Surrogate-model predictions

[surrogate r2SCAN+rVV10] FeNi3(110) [Pm-3m] covered by Co(0001) [P6_3/mmc]: work of separation = 4.22 J/m^2
[surrogate r2SCAN+rVV10] MoO2(101) [P4_2/mnm] covered by Ta(110) [Im-3m]: work of separation = 4.06 J/m^2
[surrogate r2SCAN+rVV10] TiTc(110) [Pm-3m] covered by Mo2GaC(10-10) [P6_3/mmc]: work of separation = 3.9 J/m^2
[surrogate r2SCAN+rVV10] Fm-3m TbAs(100) on I41/amd LuPO4(110) (remark: this method failed a lab check: work of separation): work of separation = 0.69 J/m^2
[surrogate r2SCAN+rVV10] Cmcm YGe3(001) on Fm-3m VN(100): work of separation = 1.44 J/m^2
[surrogate r2SCAN+rVV10] SrZnO2(001) [Pnma] covered by Fe4N(111) [Pm-3m] (remark: this method failed a lab check: work of separation): work of separation = 2.2 J/m^2
[surrogate r2SCAN+rVV10] YOF(0001) [R-3m] covered by K2Te(111) [Fm-3m]: work of separation = 0.19 J/m^2
[surrogate r2SCAN+rVV10] Ta2C(0001) [P-3m1] covered by VB(010) [Cmcm]: work of separation = 6.09 J/m^2
[surrogate r2SCAN+rVV10] TmN(100) [Fm-3m] covered by Ba2OTe(001) [P4/nmm]: work of separation = 0.42 J/m^2
[surrogate r2SCAN+rVV10] Pm-3m Ti3InN(110) on I-42d CuGaTe2(110) (remark: this method failed a lab check: work of separation): work of separation = 2.67 J/m^2
[surrogate r2SCAN+rVV10] MnBi(10-10) [P6_3/mmc] covered by CoSi(111) [P2_13]: work of separation = 2.16 J/m^2
[surrogate r2SCAN+rVV10] Cu3TaS4(110) [P-43m] covered by Pd3B(001) [Pnma] (remark: this method failed a lab check: work of separation): work of separation = 1.37 J/m^2
[surrogate r2SCAN+rVV10] TiW(100) [Fd-3m] [bcc (100)] covered by NdTe(100) [Fm-3m]: work of separation = 2.23 J/m^2
[surrogate r2SCAN+rVV10] Bi2Ru2O7(100) [Fd-3m] covered by TiGa3(001) [I4/mmm]: work of separation = 2.61 J/m^2
[surrogate r2SCAN+rVV10] Na(110) [Im-3m] covered by TiSe(10-10) [P6_3/mmc]: work of separation = 0.76 J/m^2
[surrogate r2SCAN+rVV10] Mg3NF3(100) [Pm-3m] covered by Ti3AlC(111) [Pm-3m] (remark: this method failed a lab check: work of separation): work of separation = 1.29 J/m^2
[surrogate r2SCAN+rVV10] LaOF(100) [P4/nmm] covered by Zn2SnO4(001) [Imma] [spinel (100)]: work of separation = 1.74 J/m^2
[surrogate r2SCAN+rVV10] ZnTiO3(0001) [R-3] covered by TbHg(100) [Pm-3m] (remark: this method failed a lab check: work of separation): work of separation = 2.71 J/m^2
[surrogate r2SCAN+rVV10] BiGaO3(100) [Pcca] covered by TaNi2(112) [I4/mmm] (remark: this method failed a lab check: work of separation): work of separation = 2.72 J/m^2
[surrogate r2SCAN+rVV10] Pm-3m LuPd(110) on Pm-3m YZn(110): work of separation = 2.72 J/m^2
[surrogate r2SCAN+rVV10] Fdd2 Y3Ge5(001) on Im-3m Cr(100): work of separation = 3.16 J/m^2
[surrogate r2SCAN+rVV10] Rb2Se(111) [Fm-3m] covered by BaSnO3(100) [Pm-3m]: work of separation = 0.57 J/m^2
[surrogate r2SCAN+rVV10] W5Si3(100) [I4/mcm] covered by Po(100) [Pm-3m]: work of separation = 1.44 J/m^2
[surrogate r2SCAN+rVV10] CdAs2(100) [I4_122] covered by Ti3AlC2(0001) [P6_3/mmc] (remark: this method failed a lab check: work of separation): work of separation = 3.34 J/m^2
[surrogate r2SCAN+rVV10] CdS(110) [F-43m] covered by Bi2Ir2O7(110) [Fd-3m] (remark: this method failed a lab check: work of separation): work of separation = 1.21 J/m^2
[surrogate r2SCAN+rVV10] OsSi(110) [P2_13] covered by PtGe(001) [Pnma] (remark: this method failed a lab check: work of separation): work of separation = 2.91 J/m^2
[surrogate r2SCAN+rVV10] MoSe2(0001) [P6_3/mmc] covered by Ti3AlC(111) [Pm-3m] (remark: this method failed a lab check: work of separation): work of separation = 1.5 J/m^2
[surrogate r2SCAN+rVV10] LaCuO3(01-12) [R-3c] covered by Hf(0001) [P6_3/mmc]: work of separation = 8.95 J/m^2
[surrogate r2SCAN+rVV10] Ta2B(001) [I4/mcm] covered by In(101) [I4/mmm]: work of separation = 2.68 J/m^2
[surrogate r2SCAN+rVV10] GaO2H(100) [Pnma] covered by Nb3Te(110) [Pm-3n] (remark: this method failed a lab check: work of separation): work of separation = 1.62 J/m^2
[surrogate r2SCAN+rVV10] ScNi2(110) [Fd-3m] covered by Co2MnSi(110) [Fm-3m]: work of separation = 4.04 J/m^2
[surrogate r2SCAN+rVV10] Pd2Si(10-10) [P-62m] covered by Pd4S(100) [P-42_1c]: work of separation = 3.48 J/m^2